Surrogate-model predictions (not simulated directly):

orthorhombic AlInN2(110) [wurtzite (10-10)] contacted by α-Co2Si(101) was studied in ML-r2SCAN+rVV10 with HSE06 band edges (remark: this method failed a lab check), where its n-type Schottky barrier height equals 0.41 eV.

hexagonal MgTe(10-10) contacted by tetragonal CoPt(100) was studied in ML-r2SCAN+rVV10 with HSE06 band edges (remark: this method failed a lab check), where its n-type Schottky barrier height equals 1.80 eV.

tetragonal SnO2(110) contacted by body-centered cubic Nb(100) was studied in ML-r2SCAN+rVV10 with HSE06 band edges (remark: this method failed a lab check), where its n-type Schottky barrier height equals -0.50 eV.

Within ML-r2SCAN+rVV10 with HSE06 band edges, tetragonal SnO2(100) contacted by cubic HfC(100) (remark: this method failed a lab check) is found to have an n-type Schottky barrier height of -0.25 eV.

cubic CuBr(110) contacted by tetragonal Sn(101) was studied in ML-r2SCAN+rVV10 with HSE06 band edges (remark: this method failed a lab check), where its n-type Schottky barrier height equals 1.27 eV.

Pm-3m ZrRu(110) on P4/nmm SnO(001) was studied in ML-r2SCAN+rVV10 with HSE06 band edges (remark: this method failed a lab check), where its n-type Schottky barrier height equals -0.15 eV.

hexagonal Li3As(0001) contacted by rhombohedral Bi4Se3(0001) was studied in ML-r2SCAN+rVV10 with HSE06 band edges (remark: this method failed a lab check), where its n-type Schottky barrier height equals 0.86 eV.

Within ML-r2SCAN+rVV10 with HSE06 band edges, P4/mmm MnGa(101) on P-4m2 HgCdTe2(100) [zincblende (110)] (remark: this method failed a lab check) is found to have an n-type Schottky barrier height of -0.43 eV.

Within ML-r2SCAN+rVV10 with HSE06 band edges, Fm-3m Rh(110) on R-3m GeSb2Te4(0001) (remark: this method failed a lab check) is found to have an n-type Schottky barrier height of 0.13 eV.

orthorhombic perovskite KNbO3(100) contacted by TaN(11-20) [P-62m] was studied in ML-r2SCAN+rVV10 with HSE06 band edges (remark: this method failed a lab check), where its n-type Schottky barrier height equals 0.33 eV.

Within ML-r2SCAN+rVV10 with HSE06 band edges, orthorhombic perovskite BaTiO3(100) contacted by monoclinic Ni3Sn4(001), lattice match 2 (remark: this method failed a lab check) is found to have an n-type Schottky barrier height of 0.24 eV.

cubic Mg2Ge(110) contacted by hexagonal WC(10-10), lattice match 2 was studied in ML-r2SCAN+rVV10 with HSE06 band edges (remark: this method failed a lab check), where its n-type Schottky barrier height equals -0.06 eV.

Within ML-r2SCAN+rVV10 with HSE06 band edges, orthorhombic Ca3SiO(110) contacted by tetragonal ZrH2(101) (remark: this method failed a lab check) is found to have an n-type Schottky barrier height of 0.66 eV.

Within ML-r2SCAN+rVV10 with HSE06 band edges, Fm-3m Ni(111) on P42/mnm FeGa3(111) (remark: this method failed a lab check) is found to have an n-type Schottky barrier height of 0.36 eV.

hexagonal CdSe(11-20) contacted by hexagonal Ti(0001) was studied in ML-r2SCAN+rVV10 with HSE06 band edges (remark: this method failed a lab check), where its n-type Schottky barrier height equals -0.38 eV.

Within ML-r2SCAN+rVV10 with HSE06 band edges, orthorhombic Tl2BeF4(001) contacted by bcc Cs(110) (remark: this method failed a lab check) is found to have an n-type Schottky barrier height of 0.72 eV.

Within ML-r2SCAN+rVV10 with HSE06 band edges, orthorhombic BiInO3(010) contacted by face-centered cubic Pb(100), lattice match 2 (remark: this method failed a lab check) is found to have an n-type Schottky barrier height of 1.36 eV.

Within ML-r2SCAN+rVV10 with HSE06 band edges, rhombohedral BiGaO3(11-20) contacted by face-centered cubic Au(111) (remark: this method failed a lab check) is found to have an n-type Schottky barrier height of 1.51 eV.

Within ML-r2SCAN+rVV10 with HSE06 band edges, rhombohedral MgAl2Se4(0001) contacted by cubic TiIr3(100), lattice match 2 (remark: this method failed a lab check) is found to have an n-type Schottky barrier height of 0.37 eV.

trigonal CaO2H2(0001) contacted by cubic ZrMo2(111) was studied in ML-r2SCAN+rVV10 with HSE06 band edges (remark: this method failed a lab check), where its n-type Schottky barrier height equals 1.49 eV.

orthorhombic GeF2(101) contacted by hexagonal ZrB2(10-11) was studied in ML-r2SCAN+rVV10 with HSE06 band edges (remark: this method failed a lab check), where its n-type Schottky barrier height equals 2.38 eV.

rhombohedral KLaO2(10-14) contacted by cubic CoSi(100) was studied in ML-r2SCAN+rVV10 with HSE06 band edges (remark: this method failed a lab check), where its n-type Schottky barrier height equals 2.11 eV.

Within ML-r2SCAN+rVV10 with HSE06 band edges, hexagonal AlN(10-10) contacted by cubic YH2(110) (remark: this method failed a lab check) is found to have an n-type Schottky barrier height of 2.06 eV.

Within ML-r2SCAN+rVV10 with HSE06 band edges, cubic CdF2(111) contacted by orthorhombic NiGe(001) (remark: this method failed a lab check) is found to have an n-type Schottky barrier height of 0.32 eV.

trigonal MgI2(0001) contacted by hexagonal WN(10-10) was studied in ML-r2SCAN+rVV10 with HSE06 band edges (remark: this method failed a lab check), where its n-type Schottky barrier height equals 2.39 eV.

Within ML-r2SCAN+rVV10 with HSE06 band edges, cubic antiperovskite Ca3PN(110) contacted by trigonal ZrTe2(0001) (remark: this method failed a lab check) is found to have an n-type Schottky barrier height of 1.64 eV.

Within ML-r2SCAN+rVV10 with HSE06 band edges, cubic AlP(100) contacted by bcc Cr(100) (remark: this method failed a lab check) is found to have an n-type Schottky barrier height of 0.95 eV.

orthorhombic TlF(100) contacted by hexagonal YSi2(10-11) was studied in ML-r2SCAN+rVV10 with HSE06 band edges (remark: this method failed a lab check), where its n-type Schottky barrier height equals 0.92 eV.

Within ML-r2SCAN+rVV10 with HSE06 band edges, Fm-3m Ac(111) on F-43m CuBr(110) (remark: this method failed a lab check) is found to have an n-type Schottky barrier height of 0.59 eV.

cubic InSb(110) contacted by cubic CoSi2(111) was studied in ML-r2SCAN+rVV10 with HSE06 band edges (remark: this method failed a lab check), where its n-type Schottky barrier height equals -0.29 eV.

trigonal Te(10-10) contacted by cubic Yb(110) was studied in ML-r2SCAN+rVV10 with HSE06 band edges (remark: this method failed a lab check), where its n-type Schottky barrier height equals 0.26 eV.

Within ML-r2SCAN+rVV10 with HSE06 band edges, orthorhombic MoO3(100) contacted by cubic CoSi(111) (remark: this method failed a lab check) is found to have an n-type Schottky barrier height of 0.27 eV.